Mg3B7O13F in R3c / ML-DFT-HSE06 / estimated bandgap energy: 7.90 eV
In₀.₁₂₅Al₀.₈₇₅As₀.₃₁₂₅Sb₀.₆₈₇₅/GaAs₀.₁₂₅Sb₀.₈₇₅ heterostructure, (001) orientation, at the in-plane lattice constant of GaSb / ML-HSE06 with spin–orbit coupling (remark: this method failed a lab check) / valence-band edge of In₀.₁₂₅Al₀.₈₇₅As₀.₃₁₂₅Sb₀.₆₈₇₅ above that of GaAs₀.₁₂₅Sb₀.₈₇₅: -0.49 eV
amorphous Ge57N20Br12C11 at 2.283 g/cm³ / ML-DFT-r2SCAN (remark: a learned potential made the glass) / static dielectric constant: 18.1
Mg₄CrAu in C2 / ML-DFT-r2SCAN / compression modulus: 57 GPa
Ce₅Gd₅Ge₃Ru₃O₂ in P6₃mc / ML-DFT-r2SCAN / unscreened plasma frequency: 1.17 eV
a-Si₀.₆₂Nb₀.₃₈O₂.₁₉ / ML-r2SCAN+rVV10 (remark: a learned potential made the glass) / formation energy: -2.90 eV atom⁻¹
Ge/Al0.125Ga0.875As0.9375Sb0.0625 on InP(001) / ML-HSE06 with spin–orbit coupling (remark: this method failed a lab check) / valence-band edge of Ge above that of Al₀.₁₂₅Ga₀.₈₇₅As₀.₉₃₇₅Sb₀.₀₆₂₅: 0.52 eV
NiSi₂(110) contact to single-layer WSSe (Se side down) / ML-r2SCAN+rVV10 / work of adhesion W_adh for rigid separation: 0.36 J/m2
Ba₃CaNi in Pm3̄m / ML-DFT-r2SCAN / unscreened plasma frequency: 2.42 eV
BaCu₅Si₂ in C2 / ML-DFT-r2SCAN / modulus of elasticity in shear: 38.1 GPa
SrRu₂O₈(110) slab in C2/m / ML-DFT-r2SCAN / surface energy σ: 0.17 J/m2
Te3As2P2O3 in P-3m1 / ML-optB86b-vdW / formation energy: -0.58 eV atom⁻¹